Compound & Symmetry & Case & Method & Remark & Result \\
\hline
Se bilayer & - & - & ML-r2SCAN+rVV10 & this method failed a lab check & work of separation 0.30 J/m² \\
cubic NaF(100)/orthorhombic GeS(100) heterointerface & - & - & ML-r2SCAN+rVV10 with HSE06 band edges & - & valence offset (film less substrate) -3.6 eV \\
Pd3Cd & P63/mmc & (0001) surface & ML-r²SCAN & - & work function 4.9 eV \\
sodium hexafluorotantalate (NaTaF6) & R-3 & (01-12) slab & ML-r2SCAN+rVV10 & - & ionization potential 10.3 eV \\
TaScB4 & Immm & - & ML-r²SCAN & - & bulk modulus 258 GPa \\
Ni host with Mg solute at T = 550 K & - & - & ML-r²SCAN & - & free energy of segregation to grain boundaries -0.6 eV \\
LaNiCuIn2 & P4/nmm & - & ML-r²SCAN & - & bulk modulus 85 GPa \\
C11b TaNi2(001) on top of monoclinic Bi2Se3O10(110), fit 2 & - & - & ML-r2SCAN+rVV10 with HSE06 band edges & this method failed a lab check & electron barrier 1.7 eV \\